Task: estimate the ML-r2SCAN+U and HSE06 result for Bi2NaFeO6 (R3).
Answer: birefringence 0.161

Task: estimate the ML-r2SCAN and r2SCAN+rVV10 result for Al10SnAs2Pd2F12 (P21).
Answer: birefringence 0.619

Task: estimate the ML-HSE result for HgSb2F12 (Pnma).
Answer: birefringence 0.017

Task: estimate the ML-r2SCAN+U+rVV10 and HSE06 result for NH4Ni(HCO2)Br2 (C2/c).
Answer: birefringence 0.141

Q: What does ML-HSE06+D3, of the electrons alone, at long wavelengths give for Ag3BS3 (R3c)?
A: The birefringence is 0.215.

Q: What does ML-HSEsol, of the electrons alone, at long wavelengths give for Fr2Sn4TeI8 (I4/m)?
A: The birefringence is 0.224.

Task: estimate the ML-r2SCANh, of the electrons alone, at long wavelengths result for Li5Nb5TeO18 (P1).
Answer: birefringence 0.071

Q: What does ML-r2SCAN and HSE06 give for Sr4GaRuO8 (Cmmm)?
A: The birefringence is 0.066.

Task: estimate the ML-HSE result for Bi2SeS2 (P-3m1).
Answer: birefringence 0.793

Q: What does ML-r²SCAN give for KRbCl2O6 (R3m)?
A: The birefringence is 0.059.

Task: estimate the ML-r²SCAN result for LiY3SiS7 (P63).
Answer: birefringence 0.007

Task: estimate the ML-HSE result for Pb3O4 (P21/c).
Answer: birefringence 0.105

Q: What does ML-HSE give for Na4HfSe4 (I-42m)?
A: The birefringence is 0.010.

Task: estimate the ML-HSE result for LaMoN3 (Cm).
Answer: birefringence 0.350

Q: What does ML-r2SCANh, of the electrons alone, at long wavelengths give for NiSnO3 (R3c)?
A: The birefringence is 0.031.

Task: estimate the ML-r2SCAN+U and HSE06 result for Mn2Zr3O8 (C2/m).
Answer: birefringence 0.176

Task: estimate the ML-r2SCAN0, of the electrons alone, at long wavelengths result for Ra3Lu4O9 (P2/m).
Answer: birefringence 0.027

Task: estimate the ML-HSE result for Zn2NiN2 (I4/mmm).
Answer: birefringence 0.461

Q: What does ML-HSE give for GeAsP (P21)?
A: The birefringence is 0.291.

Q: What does ML-r²SCAN give for La3(TeO6)(GdO3) (P63)?
A: The birefringence is 0.020.

Q: What does ML-r2SCAN and HSE06 give for CuFeAu2O6 (C2/c)?
A: The birefringence is 0.661.

Q: What does ML-r²SCAN give for RbYP4O12 (Cmm2)?
A: The birefringence is 0.013.

Task: estimate the ML-r2SCAN and r2SCAN+rVV10 result for Na2AgSb (Cmcm).
Answer: birefringence 0.901

Q: What does ML-r²SCAN give for Sn2Sb2O7 (C2/m)?
A: The birefringence is 0.147.